Estimates from a network trained on simulations for real and hypothetical materials (not first-principles results)

BaK2O12V4 (P4/nbm, tetragonal) by ML-r2SCAN -> pressure coefficient of the band gap dE_g/dP 6 meV/GPa
FeP2 (iron diphosphide) (Pmma, orthorhombic) by ML-r2SCAN -> pressure coefficient of the band gap dE_g/dP 5 meV/GPa
C10H14Cd2Cl4CuBr4S8 (P-1, triclinic) by ML-r2SCAN+rVV10 -> pressure coefficient of the band gap dE_g/dP -16 meV/GPa
Ba2CaGe2O7 (P-42_1m, tetragonal) by ML-r2SCAN -> pressure coefficient of the band gap dE_g/dP 49 meV/GPa
Bi2Cr7K14O39Si4 (Pnma, orthorhombic) by ML-r2SCAN -> pressure coefficient of the band gap dE_g/dP -9 meV/GPa
MgSiAsP (I212121) by ML-r2SCAN -> pressure coefficient of the band gap dE_g/dP -35 meV/GPa
Bi2NiO6Tl (R3, rhombohedral) by ML-r2SCAN+U -> pressure coefficient of the band gap dE_g/dP -8 meV/GPa
AuO5Se2 (C2/c, monoclinic) by ML-r2SCAN+rVV10 -> pressure coefficient of the band gap dE_g/dP -10 meV/GPa
NNa3O9VW3 (P2_13, cubic) by ML-r2SCAN+U -> pressure coefficient of the band gap dE_g/dP -10 meV/GPa
AgCa2O9Se2V (Pnma, orthorhombic) by ML-r2SCAN -> pressure coefficient of the band gap dE_g/dP -27 meV/GPa
Sc2Se4Sr (C2/m, monoclinic) by ML-r2SCAN+rVV10 -> pressure coefficient of the band gap dE_g/dP -44 meV/GPa
SrPbF6 (strontium hexafluoroplumbate) (Fm-3m, cubic) by ML-r2SCAN -> pressure coefficient of the band gap dE_g/dP 66 meV/GPa
As2Ba2Mn2O (C2/m, monoclinic) by ML-r2SCAN -> pressure coefficient of the band gap dE_g/dP -28 meV/GPa
Mg3O9Se2 (Cmcm, orthorhombic) by ML-r2SCAN -> pressure coefficient of the band gap dE_g/dP 21 meV/GPa
BaSeO3 (barium selenite) (I422, tetragonal) by ML-r2SCAN -> pressure coefficient of the band gap dE_g/dP -18 meV/GPa
C7H8BrNO (P-1, triclinic) by ML-r2SCAN+rVV10 -> pressure coefficient of the band gap dE_g/dP -98 meV/GPa